Compound, Space group, Theory, Remark, Highest phonon wavenumber at q = 0 (without LO–TO splitting) [cm-1]
Mg2HgS3, Cc, ML-HSEsol, without LO-TO splitting, 361